The numbers that follow are not calculations or measurements: all are machine-learned estimates of what the specified method would give. Some random noise has been added.

For the pair binding energy for neutral pair from neutral constituents (positive = bound) for interstitial Cr next to interstitial F in 2H-WS2 (P63/mmc), the ML-predicted hybrid DFT (HSE06) value is 2.59 eV.
When a vacancy of O next to Ge on Zr's site in monoclinic ZrO2 (P21/c) is treated with ML-predicted hybrid DFT (HSE06), the E_bind (neutral pair from neutral constituents, positive if bound) is 0.8 eV.
The ML-predicted hybrid DFT (HSE06) functional places the binding energy (positive if they attract) (between neutral defects) for Cu on Cd's site next to N on Te's site in zinc-blende CdTe (F-43m) at -0.01 eV.
The ML-predicted hybrid DFT (HSE06) result for the pair binding energy (neutral pair from neutral constituents, positive means attraction) of Ru$_\text{Zn}$-Co$_\text{i}$ in wurtzite ZnO (P6$_3$mc, No. 186) is 2.71 eV.
The pair binding energy (neutral pair from neutral constituents, positive = bound) obtained with ML-predicted hybrid DFT (HSE06) for barium on the gallium site adjacent to the niobium interstitial (Ba$_{\mathrm{Ga}}$–Nb$_{\mathrm{i}}$) in alpha-gallium mononitride is about 3.8 eV.
For a complex of nickel incorporated on the zinc sublattice and vanadium incorporated on the zinc sublattice in ZnTe, the complex binding energy for neutral defects (positive = bound) expected from ML-predicted hybrid DFT (HSE06) is 1.3 eV.
This section concerns a Co–Sb defect pair (Co(i)–Sb(O)) in θ-Al2O3 (C2/m, #12), whose binding energy Eb (neutral defects, positive means attraction) in ML-predicted hybrid DFT (HSE06) is about 3.8 eV.
The ML-predicted hybrid DFT (HSE06) data give the E_b (neutral pair from neutral constituents, energy released on pairing) for a substitutional Zn impurity at the Ti site neighboring interstitial Ti in anatase (titanium(IV) oxide) as about 4.8 eV.
Density functional theory with ML-predicted hybrid DFT (HSE06) puts the binding energy of the complex for neutral defects (positive = bound) for C on N's site next to interstitial Zn in h-BN (P63/mmc) at 4.7 eV.
Here the association energy for neutral defects (> 0 is attractive) for a defect pair of substitutional Br on the C site and an interstitial Sc atom in 4H-silicon carbide is given by ML-predicted hybrid DFT (HSE06) as 0.05 eV.
For reference, the ML-predicted hybrid DFT (HSE06) E_b for neutral defects (> 0 is attractive) for P on Al's site next to interstitial W in zinc-blende AlAs (F-43m) is 1.13 eV.
